Task: estimate the ML-r2SCAN, quasi-harmonic to first order result for SrZnSn2O6 (R3).
Answer: mean linear thermal expansion at 300 K by r2SCAN 8.5 10⁻⁶/K